# Surrogate-model predictions for materials that may not exist (not simulated directly)

ML-r2SCAN run on triclinic NiGe2BSe4S2 in #2, T/K = 300 finished: lattice thermal conductivity = 6.1 W/(m K)
ML-r2SCAN run on BaOs3 in R-3m finished: energy of formation including the spin-orbit interaction = 0.14 eV atom⁻¹
ML-r²SCAN+rVV10 run on tetragonal Li2InBTe4 in #121, T/K = 300 finished: median phonon lifetime (heat-carrying modes) = 33.7 ps
ML-r2SCAN run on monoclinic Mg4PdSb in #15 finished: predicted E_gap with SO coupling = 0.00 eV
ML-r2SCAN run on tetragonal Hf2AuNi in #123 finished: unscreened Drude plasma energy = 5.20 eV
ML-r2SCAN run on triclinic TaGaIrN in #1 finished: abs(P(EF)) = 5.1 %
ML-r2SCAN run on AgB in R-3m finished: intensity reflection coefficient at 450 nm = 51.7 %
ML-r2SCAN run on trigonal SrZn2As2 in #164, (20-21) facet finished: predicted electronic band gap of the surface = 0.80 eV